Calculated results with some random noise added

Task: estimate the approximate DFT-HSE06 result for a sulfur-on-oxygen substitution complexed with hydrogen in an interstitial position in beta-Ga₂O₃ (remark: S_O–H_i(+5) may not be converged; the host may rearrange around S_O–H_i(+5)).
Answer: (5+/3+) charge transition level below the CBM 3.32 eV